These calculated values have been blurred a little, so none is exact

Formula; Symmetry; System; Method; Remark; Result
2H-tungsten disulfide; P63/mmc; O substituting for S next to C substituting for S; approximate HSE06 hybrid DFT; C_S–O_S(-1) has its parts in two layers; binding energy (positive if they attract) (C_S(-1) + O_S(0) → C_S–O_S(-1)) 0.18 eV
monoclinic hafnium oxide; -; N substituting for O next to Ca substituting for Hf; approximate HSE06 hybrid DFT; "the host may rearrange around Ca_Hf–N_O(+4); Ca_Hf–N_O(+4) may not be converged; the host may rearrange around Ca_Hf(0)"; binding energy (positive if they attract) (Ca_Hf(0) + N_O(+4) → Ca_Hf–N_O(+4)) 1.73 eV
diamond-cubic Ge; Fd-3m; As on Ge's site next to interstitial H; approximate HSE06 hybrid DFT; -; binding energy (positive if they attract) (As_Ge(+1) + H_i(-1) → As_Ge–H_i(0)) 1.04 eV
β-silicon nitride; -; Ti substituting for Si next to Al substituting for Si; approximate HSE06 hybrid DFT; -; binding energy (positive if they attract) (between neutral defects) -0.16 eV